| formula | space group | system | theory | remark | result |
|---|---|---|---|---|---|
| Co4Si12Ge3Se11S2 | Cmmm | - | ML-DFT (r2SCAN) | - | bulk modulus B0 48 GPa |
| bilayer PdTeO3 | - | - | ML-r2SCAN+rVV10 | this method failed a lab check | work of adhesion (Wad) 0.56 J m-2 |
| La0.49Si0.45Al0.06O1.53N0.13 glass | - | - | an ML model of a learned potential | - | mass density (ρ) 4.7 g/cm^3 |
| Co1 Ge4 La2 Pt3 | #166 | - | ML-DFT (r2SCAN) | - | predicted band-gap energy 0.0 eV |
| Al0.75Ga0.25As/In0.75Al0.125Ga0.125As0.0625P0.9375 on Al0.9375Ga0.0625P(110) | - | - | ML-HSE06+SOC | this method failed a lab check | CBO (In0.75Al0.125Ga0.125As0.0625P0.9375 relative to Al0.75Ga0.25As) -0.1 eV |
| O2 Ru1 | #227 | neutral vacancy on the oxygen sublattice (VO), O-rich | ML-DFT (r2SCAN) | - | E_form 3.2 eV |
| MoO3 | P21/m | Nb on Mo's site | ML-r2SCAN+rVV10 with HSE06 band edges | further charges may be stable | E(0/−) - E_VBM 1.5 eV |
| LaC2 contact on ZnO(0001) | - | - | ML-r2SCAN with HSE06 band edges | this method failed a lab check | electron Schottky barrier -0.4 eV |
| Al1 Ru1 Si2 | #51 | - | ML-hybrid DFT (HSE06) | - | predicted band-gap energy 0.0 eV |
| Al1 Ge1 Y1 | #62 | (101) face | ML-RPBE | - | oxygen adsorption energy calculated with the RPBE functional -2.2 eV |
| interface of KTaO3 with PbHf0.5Ti0.5O3, strained to SrTiO3 (001) | - | - | an ML model of a dielectric-dependent hybrid+SOC | this method failed a lab check | VBO (KTaO3 relative to PbHf0.5Ti0.5O3) -1.2 eV |
| NbCu8InGa6 | Pm-3m | (110) surface | ML-RPBE | - | hydrogen adsorption energy calculated with the RPBE functional -0.3 eV |
| Ba4 Cl4 K1 N2 Rb1 | #29 | - | ML-r2SCAN+rVV10 | - | bulk modulus B0 30 GPa |
| As9 Ba12 Ga3 In1 Sb3 | #2 | - | ML-DFT (r2SCAN) | - | high-frequency dielectric constant ε∞ (r2SCAN) 9 |
| Cd2 K2 O6 Te1 | #12 | - | ML-DFT (r2SCAN) | - | high-frequency relative permittivity 3.3 |
| Ni(001) on Zr-ended Zr2SnC(0001) (211 MAX structure) | - | - | ML-r2SCAN+rVV10 | this method failed a lab check | separation work 5.0 J m-2 |
| Al12 Ba3 Ga6 Pr1 Zn9 | #1 | - | ML-DFT (r2SCAN) | - | heat of formation -0.2 eV/atom |
| Pt2 S7 Sc2 | #15 | (100) face | ML-DFT (r2SCAN) | - | ionization energy 6.1 eV |
| Tl(0001)/CaWO4(001) (scheelite type) interface | - | - | ML-r2SCAN+rVV10 | this method failed a lab check | separation work 0.3 J m-2 |
| TlNbO2F2 | P31m | - | ML-r2SCAN+rVV10 | - | predicted band-gap energy 3.5 eV |
| Ag3 Co1 Ga6 Ir3 Pr8 | #107 | - | ML-DFT (r2SCAN) | - | Drude plasma frequency 2.2 eV |
| BaMg2AgGa | I4mm | - | ML-DFT (r2SCAN) | - | heat of formation -0.3 eV/atom |
| interface of β-Al0.75In0.25GaO3 with β-AlGaO3, strained to β-Ga2O3 (001) | - | - | an ML model of a dielectric-dependent hybrid+SOC | this method failed a lab check | CBO (β-AlGaO3 relative to β-Al0.75In0.25GaO3) 0.5 eV |
| CoRh6Pt | C2/m | - | ML-DFT (r2SCAN) | - | Drude plasma frequency 4.5 eV |